amorphous SiO2/HfO2 with an oxide layer of 75% Ac and 25% Al by ML-DFT-r2SCAN (remark: a learned potential made the glass; this method failed a lab check; the HfO2 is largely crystalline) → threshold shift -0.480 V
Pnma Nb2C(201) on I4/mmm Ba2HfS4(001) by ML-r2SCAN+rVV10 (remark: this method failed a lab check) → work of separation 1.43 J/m²
PbSn0.5Ti0.5O3/La0.5Y0.5ScO3 on SrTiO3(001) by an ML model of a dielectric-dependent hybrid+SOC (remark: this method failed a lab check) → electron barrier from the first layer into the second 2.42 eV
GeO<sub>2</sub> [P3<sub>1</sub>21, trigonal], substitutional tungsten impurity at the germanium site (W<sub>Ge</sub>) by ML-r2SCAN with HSE06 band edges (remark: further charges may be stable) → transition level above valence band (0/-1) 5.27 eV
Pd<sub>3</sub>RuMn [P2<sub>1</sub>/m, monoclinic] by ML-DFT-r2SCAN → plasma frequency 2.79 eV
ZnCdSe (Zn fraction 0.1875)/InAlSb (In fraction 0.4375) heterojunction (substrate: InP(110)) by ML-HSE06+SOC (remark: this method failed a lab check) → hole barrier from the first layer into the second -1.63 eV
LuOI in bilayer form by ML-r2SCAN+rVV10 (remark: this method failed a lab check) → work of separation 0.265 J/m²
ZrCa<sub>2</sub>O<sub>4</sub> [Pbam, orthorhombic], substitutional palladium impurity at the zirconium site (Pd<sub>Zr</sub>) by ML-r2SCAN with HSE06 band edges (remark: further charges may be stable) → transition level above valence band (0/-1) 2.61 eV
Ga<sub>3</sub>Ta<sub>2</sub>Lu<sub>6</sub>O<sub>14</sub> [Pbcn, orthorhombic], neutral oxygen vacancy (V<sub>O</sub>), O-rich by ML-DFT-r2SCAN → formation energy 5.77 eV
GaSb/In0.6875Al0.3125As on InAs(110) by ML-HSE06+SOC (remark: this method failed a lab check) → electron barrier from the first layer into the second -0.68 eV
Hg<sub>2</sub>Ag<sub>9</sub>CdCaSr<sub>2</sub> [P4/mmm, tetragonal] by ML-DFT-r2SCAN → formation energy -0.20 eV per atom
CuAl3O5 [P21/c] by ML-DFT-r2SCAN → formation energy -2.82 eV per atom
AcLaO<sub>2</sub> [R-3m, rhombohedral], (0001)-oriented surface by ML-RPBE → adsorption energy of S by RPBE -2.87 eV
GaP/Si<sub>0.53125</sub>Ge<sub>0.40625</sub>Sn<sub>0.0625</sub> heterojunction (substrate: GaAs(110)) by ML-HSE06+SOC (remark: this method failed a lab check) → hole barrier from the first layer into the second -0.56 eV
PuHg<sub>2</sub>F<sub>8</sub> [I-4, tetragonal] by ML-r2SCAN+U → bulk modulus 73 GPa
fcc Ni, dilute Ti impurity by ML-DFT-r2SCAN → heat of solution from its element -1.45 eV